Properties predicted by machine learning for real and hypothetical materials (not calculations):

ZnBaGeS4 (I222)
functional: ML-r²SCAN
cohesive energy: 3.92 eV/atom

SCd2 (Imma)
functional: ML-r²SCAN
interband ε2 (5 eV): 7.00

Mn21Ti6Mg6S16O18 (P1)
functional: ML-r²SCAN
lowest plasma frequency: 0.07 eV

glassy Zr22.1Si7.8Al4.1O66
functional: ML-r²SCAN+rVV10
remark: a learned potential made the glass
mean coordination of the cations: 5.64